# Properties predicted by machine learning (not calculations)

Formula, Space group, Functional, Remark, Highest zone-center phonon [cm-1]
FeCaBa2O6, "Fm-3m, no. 225", ML-r2SCAN+U, without LO-TO splitting, 669
RuTlI3, "Pnma, no. 62", ML-r2SCAN+rVV10, without LO-TO splitting, 193